Predictions of a model fitted to DFT for real and hypothetical materials (not first-principles results).

Au₂RuTe₃ (P1, triclinic)
functional: ML-r2SCAN, quasi-harmonic to first order
r2SCAN-calculated average linear thermal expansivity at T = 300 K: 11.5 ppm/°C